| formula | symmetry | method | result |
|---|---|---|---|
| TeO(AsO4) | Pna21 | ML-HSE06 | clamped-ion dielectric permittivity ε(∞) 3.92 |
| Ba2SbO3F4 | Cc | ML-HSE06 | clamped-ion dielectric permittivity ε(∞) 2.73 |
| SmTiO2N | P21 | ML-r²SCAN | clamped-ion dielectric permittivity ε(∞) 7.29 |
| Y2Ge2O7 | P41212 | ML-HSE06 | clamped-ion dielectric permittivity ε(∞) 3.31 |
| LiSr2HfN3 | P21/c | ML-r²SCAN | clamped-ion dielectric permittivity ε(∞) 5.40 |
| LiBO2 | P21/c | ML-HSE06, on the structure from r²SCAN | optical dielectric constant ε∞ calculated with HSE06 2.41 |
| Cs4SrTe6As2 | P-1 | ML-HSE06 | clamped-ion dielectric permittivity ε(∞) 5.42 |
| GaPd2C2S2N3 | C2/m | ML-r²SCAN | clamped-ion dielectric permittivity ε(∞) 5.18 |
| Ca12Y2Sn3S18 | P21/m | ML-r²SCAN | clamped-ion permittivity ε∞ computed with the r2SCAN functional 6.08 |
| Ni2Cr2O7 | P1 | ML-HSE06 | clamped-ion dielectric permittivity ε(∞) 5.47 |
| Sr3AlP3 | Pnma | ML-HSE06 | clamped-ion dielectric permittivity ε(∞) 7.07 |
| AgNdF4 | Cm | ML-HSE06 | clamped-ion dielectric permittivity ε(∞) 2.60 |
| ZrSi2N4 | Pbca | ML-r²SCAN | clamped-ion permittivity ε∞ computed with the r2SCAN functional 6.11 |
| Ge2MgS3 | P1 | ML-r²SCAN | clamped-ion permittivity ε∞ computed with the r2SCAN functional 8.9 |
| Li2FeF4 | Pbam | ML-HSE06 | clamped-ion dielectric permittivity ε(∞) 2.18 |
| ZnAs2PF15 | P-1 | ML-r²SCAN and r²SCAN+rVV10 | clamped-ion dielectric permittivity ε(∞) 2.06 |
| Bi2InTaO7 | Imma | ML-HSE06 | clamped-ion dielectric permittivity ε(∞) 5.58 |
| Bi2AsPO8 | P63 | ML-r²SCANh | clamped-ion dielectric permittivity ε(∞) 4.23 |
| Sr4Ti5Sn4O22 | C2/m | ML-HSE06 | clamped-ion dielectric permittivity ε(∞) 3.90 |
| Ba3Co3(TeO6)(VO4)2 | P321 | ML-r²SCAN+U and HSE06 | clamped-ion dielectric permittivity ε(∞) 3.56 |
| AgS2 | Cc | ML-HSE06 | clamped-ion dielectric permittivity ε(∞) 6.50 |
| ordered Tl2SnSe1.5S1.5 | C2/m | ML-HSE06 | clamped-ion dielectric permittivity ε(∞) 7.89 |
| La3SbGeSe7 | C2/c | ML-HSE06 | clamped-ion dielectric permittivity ε(∞) 9.0 |
| Cd3Si5Te6 | R3 | ML-r²SCANh | clamped-ion dielectric permittivity ε(∞) 8.8 |